Surrogate-model predictions

Task: estimate the ML-HSE06 result for a V_Mo vacancy beside substitutional Al on the Mo sublattice in bulk 2H-MoS2 (remark: shallow levels aren't counted).
Answer: 0/-1 transition level relative to the CBM (downward) 1.43 eV

Q: What does surrogate HSE06 give for S on the C sublattice and the Cr interstitial side by side in cubic diamond (C)?
A: The binding energy (positive if they attract) (S_C(-1) + Cr_i(-1) → S_C–Cr_i(-2)) is 3.27 eV.